According to ML-r2SCAN+rVV10, C5H4LiNO3Zn (space group P-1) has a conduction-band effective mass of 8.2 m_0.